1. (110)-oriented orthorhombic Fe₄ScSi₂ surface (Pnnm): ML-RPBE DFT-RPBE adsorption energy E_ads of S -2.40 eV